Estimates, from a fitted model

# ML-estimated band gap [eV]
Ga2Ag2SiSe6: 2.33
HoSbSeCO8: 4.27
Ta2Li16N8O: 3.50
TbPSe3: 1.75
MoO0.9Te1.1: 0.89
FeKC6N3S3: 3.44
La2GeTe5: 0.39
dysprosium neodymium iron oxide DyNdFe2O6: 1.94
PtGeO3 (R-3): 2.43
Ge0.65Sn0.35Sb2Te4: 0.38
Ga2CuSe2.9S0.1O10: 3.16
Rb2Ga2S5: 3.04
lead barium selenide Pb0.94Ba0.06Se: 0.31
thallium indium oxide TlInO2 (C2/c): 2.47
In2AgS3I: 2.03
SnSe0.7S1.3: 1.75
Cs0.16Ag1.84SO4: 3.79
cesium vanadium sulfide Cs2VS4: 1.91
Sr2MgIn2Se6: 2.42
B0.98Ga0.02N: 5.89
BaCa0.97Sr0.03SiS4 (P21/m): 4.03
cesium yttrium sulfide CsYS2: 3.89
GaP4Se8: 1.93
iron arsenide FeAs4: 0.16